ML-r2SCAN+rVV10 shifted to the HSE06 gap gives KBiSnTe3 [P21/m] a direct optical absorption onset E_onset at 10 μm⁻¹ of 1.81 eV.
ML-r2SCAN gives orthorhombic Cu3NbV [Cmcm] a N(E_F) of 0.523 per eV per atom.
ML-r2SCAN with spin–orbit coupling predicts that orthorhombic InO [Immm] has a r2SCAN band gap with spin-orbit coupling of 1.30 eV.
ML-r2SCAN gives hexagonal Cu5FeHf4Ni3Zr3 [P-6m2] an ε_2^inter(1.25 eV) of 31.5.